Formula & Method & Remark & Band offset VBM(first layer) − VBM(second layer) [eV] \\
\hline
InP/In0.5Ga0.5As0.9375P0.0625 on GaAs(001) & ML-HSE06 + spin-orbit coupling & this method failed a lab check & -0.44 \\
In0.25Al0.75As0.1875P0.8125–Al0.25Ga0.75As0.5P0.5 heterointerface on a (110) GaAs substrate & ML-HSE06 + spin-orbit coupling & this method failed a lab check & -0.45 \\
InAsP (81.25% P)–GaAsSb (93.75% Sb) heterointerface on a (001) InAs substrate & ML-HSE06 + spin-orbit coupling & this method failed a lab check & -0.76 \\
ZnSe–GaP heterointerface on a (110) InAs substrate & ML-HSE06 + spin-orbit coupling & this method failed a lab check & -0.63 \\
Al0.5Ga0.5As0.625Sb0.375–GaAsSb (56.25% Sb) heterointerface on a (001) InP substrate & ML-HSE06 + spin-orbit coupling & this method failed a lab check & -0.34 \\
AlP/In0.375Al0.625As0.5Sb0.5 on GaSb(001) & ML-HSE06 + spin-orbit coupling & this method failed a lab check & -0.48 \\
InGaP (25% In)–AlAs heterointerface on a (110) InP substrate & ML-HSE06 + spin-orbit coupling & this method failed a lab check & 0.21 \\
CdMgTe (62.5% Cd)–CdSeTe (31.25% Te) heterointerface on a (110) CdSe0.6875Te0.3125 substrate & ML-HSE06 + spin-orbit coupling & this method failed a lab check & 0.30 \\
InGaAs (62.5% In)–InAlAs (25% In) heterointerface on a (001) In0.8125Ga0.1875P substrate & ML-HSE06 + spin-orbit coupling & this method failed a lab check & 0.48 \\
Hg0.5625Cd0.4375S0.75Se0.25–GaAs heterointerface on a (001) In0.375Al0.625As substrate & ML-HSE06 + spin-orbit coupling & this method failed a lab check & -0.74 \\
AlGaAs (12.5% Al)–InGaP (25% In) heterointerface on a (001) GaAs substrate & ML-HSE06 + spin-orbit coupling & this method failed a lab check & 0.31 \\
In0.8125Ga0.1875As0.625P0.375–GaAsP (68.75% P) heterointerface on a (001) InP substrate & ML-HSE06 + spin-orbit coupling & this method failed a lab check & -0.13 \\
GaAs–Al0.3125Ga0.6875As0.25Sb0.75 heterointerface on a (110) In0.423Ga0.577As substrate & ML-HSE06 + spin-orbit coupling & this method failed a lab check & -0.49 \\
InAs–InGaP (37.5% In) heterointerface on a (001) GaAs substrate & ML-HSE06 + spin-orbit coupling & this method failed a lab check & 0.77 \\
Hg0.4375Mg0.5625Te/In0.6875Ga0.3125Sb on CdTe(001) & ML-HSE06 + spin-orbit coupling & this method failed a lab check & -0.80 \\
AlGaAs (56.25% Al)–Hg0.5Cd0.5S0.9375Se0.0625 heterointerface on a (110) InP substrate & ML-HSE06 + spin-orbit coupling & this method failed a lab check & 0.74 \\
GaAs–In0.4375Al0.4375Ga0.125As heterointerface on a (001) Ge substrate & ML-HSE06 + spin-orbit coupling & this method failed a lab check & 0.11 \\
Al0.875Ga0.125P/In0.4375Ga0.5625P on GaAs(001) & ML-HSE06 + spin-orbit coupling & this method failed a lab check & -0.34 \\
AlAsP (68.75% P)–AlGaP (6.25% Al) heterointerface on a (001) GaP substrate & ML-HSE06 + spin-orbit coupling & this method failed a lab check & -0.28 \\
Zn0.0625Cd0.9375Te/Hg0.375Cd0.625Se0.5625Te0.4375 on CdTe(001) & ML-HSE06 + spin-orbit coupling & this method failed a lab check & -0.02 \\
In0.0625Ga0.9375P0.125Sb0.875–MgSeTe (37.5% Te) heterointerface on a (110) ZnTe substrate & ML-HSE06 + spin-orbit coupling & this method failed a lab check & 1.79 \\
In0.5625Ga0.4375As0.25P0.75/GaAs0.5625Sb0.4375 on GaAs(001) & ML-HSE06 + spin-orbit coupling & this method failed a lab check & -0.83 \\
InAsP (75% P)–InAlAs (25% In) heterointerface on a (001) InP substrate & ML-HSE06 + spin-orbit coupling & this method failed a lab check & 0.03 \\
InAs0.875Sb0.125/Hg0.375Zn0.625Se0.625Te0.375 on InP(001) & ML-HSE06 + spin-orbit coupling & this method failed a lab check & 0.42 \\
InGaAs (18.75% In)–AlGaAs (87.5% Al) heterointerface on a (110) AlAs substrate & ML-HSE06 + spin-orbit coupling & this method failed a lab check & 0.60 \\
AlGaN (12.5% Al)–CdZnO (25% Cd) heterointerface on a (10−10) Cd0.24Zn0.76O substrate & ML-HSE06 + spin-orbit coupling & this method failed a lab check & -0.03 \\
GaAs0.4375P0.4375Sb0.125/Al0.9375Ga0.0625P0.625Sb0.375 on GaAs(001) & ML-HSE06 + spin-orbit coupling & this method failed a lab check & 0.07 \\
AlSb–In0.25Al0.75As0.25Sb0.75 heterointerface on a (001) ZnTe substrate & ML-HSE06 + spin-orbit coupling & this method failed a lab check & 0.00 \\
In0.1875Al0.8125As0.0625P0.9375/ZnSe on GaAs(001) & ML-HSE06 + spin-orbit coupling & this method failed a lab check & 0.16 \\
Al0.75Ga0.25P0.25Sb0.75/InAs0.5P0.5 on GaAs0.375Sb0.625(001) & ML-HSE06 + spin-orbit coupling & this method failed a lab check & 0.39 \\
AlSb/In0.25Al0.75As0.25Sb0.75 on InP(001) & ML-HSE06 + spin-orbit coupling & this method failed a lab check & 0.01 \\
AlGaAs (75% Al)–Zn0.5625Cd0.1875Mg0.25S0.4375Se0.125Te0.4375 heterointerface on a (001) Zn0.4375Mg0.5625Se substrate & ML-HSE06 + spin-orbit coupling & this method failed a lab check & 0.35 \\